Approximate values from a learned model for real and hypothetical materials:

Within ML-r²SCAN+U, the (010) surface of Sc2CoCrO6 [P21/c] (from the bulk band edges) is found to have an ionisation energy of 6.0 eV.

A (010)-oriented surface of orthorhombic Ba₂La₂O₅ [#55] (from the bulk band edges) was studied in ML-HSE, where its ionisation energy equals 4.1 eV.

Within ML-HSE, a (110)-oriented surface of monoclinic Y₆Ge₄O₁₇ [#13] (from the bulk band edges) is found to have an ionisation energy of 7.5 eV.

Within ML-r²SCAN+rVV10, a (101)-oriented surface of tetragonal NaLaS₂ [#141] (from the bulk band edges) is found to have an ionisation energy of 5.4 eV.

Within ML-r²SCAN, a (010)-oriented surface of monoclinic Al₂Ge₂O₇ [#14] (from the bulk band edges) is found to have an ionisation energy of 8.2 eV.

Within ML-HSE, a (121)-oriented surface of monoclinic Ba₆Y₂Al₄O₁₅ [#13] (from the bulk band edges) is found to have an ionisation energy of 5.8 eV.

The (141) surface of GaPaO4 [Immm] (from the bulk band edges) was studied in ML-r²SCAN, where its ionisation energy equals 7.0 eV.

A (211)-oriented surface of triclinic MoNO₂F₅ [#1] (from the bulk band edges) was studied in ML-r²SCAN, where its ionisation energy equals 9.3 eV.

Within ML-r²SCAN, a (101̄2)-oriented surface of hexagonal K₉Nd₂SmSi₆O₂₁ [#193] (from the bulk band edges) (remark: 4f levels left out) is found to have an ionisation energy of 4.7 eV.

Within ML-r²SCAN+rVV10, a (100)-oriented surface of orthorhombic Li₆Ge₂TeO₁₁ [#39] (from the bulk band edges) is found to have an ionisation energy of 6.3 eV.

Within ML-HSE, a (120)-oriented surface of orthorhombic HfTaO₄ [#38] (from the bulk band edges) is found to have an ionisation energy of 4.2 eV.

Within ML-r²SCAN, a (111̄)-oriented surface of M-type HoTaO₄ (from the bulk band edges) (remark: 4f levels left out) is found to have an ionisation energy of 5.8 eV.

Within ML-HSE, a (101̄1)-oriented surface of rhombohedral Sr₂ZnSeO₆ [#166] (from the bulk band edges) is found to have an ionisation energy of 6.0 eV.

A (001)-oriented surface of tetragonal ZrSiO₄ [#141] (from the bulk band edges) was studied in ML-HSE, where its ionisation energy equals 9.0 eV.

The (0001) surface of Mg25Al2O28 [R-3m] (from the bulk band edges) was studied in ML-r²SCAN, where its ionisation energy equals 5.8 eV.

A (001)-oriented surface of tetragonal ZnAl₂Se₄ [#121] (from the bulk band edges) was studied in ML-HSE, where its ionisation energy equals 6.3 eV.

Within ML-r²SCAN, a (0001)-oriented surface of rhombohedral Rb₂Pb(CO₃)₂ [#166] (from the bulk band edges) is found to have an ionisation energy of 4.0 eV.

Within ML-HSE, the (010) surface of BaGeTe3Se2 [Pc] (from the bulk band edges) is found to have an ionisation energy of 5.2 eV.

A (100)-oriented surface of tetragonal Cu₂SrSiSe₄ [#121] (from the bulk band edges) was studied in ML-HSE, where its ionisation energy equals 5.4 eV.

Within ML-HSE, a (001)-oriented surface of tetragonal LiZnTaO₄ [#95] (from the bulk band edges) is found to have an ionisation energy of 7.8 eV.

Within ML-r²SCAN, a (010)-oriented surface of monoclinic ScNbO₄ [#15] (from the bulk band edges) is found to have an ionisation energy of 8.0 eV.

Within ML-HSE, a (101)-oriented surface of tetragonal LaLiTiO₄ [#129] (from the bulk band edges) is found to have an ionisation energy of 6.3 eV.

A (100)-oriented surface of cubic K₂TiF₆ [#225] (from the bulk band edges) was studied in ML-r²SCAN, where its ionisation energy equals 8.2 eV.

A (001)-oriented surface of monoclinic TlIn₃S₅ [#12] (from the bulk band edges) was studied in ML-r²SCAN, where its ionisation energy equals 5.9 eV.